Formula	Space group	Case	Theory	Remark	Result
Gd3LiMg6O5	Cmcm	-	ML-GGA-PBEsol	-	incompressibility 72 GPa
hexagonal Ta2AlC(0001) grown on rhombohedral Sr3V2O8(01-12)	-	-	ML-r²SCAN+rVV10	this method failed a lab check	interfacial work of separation 1.73 J m-2
CrFe2O6	C2	-	ML-r²SCAN+U	-	effective mass (holes) 4.8 m₀
Ca2Na3O6Sb	C2/m	temperature: 300	ML-r2SCAN meta-GGA	-	average LTC at 300 K excluding isotope scattering, from r2SCAN Boltzmann transport calculations 5.7 W/m·K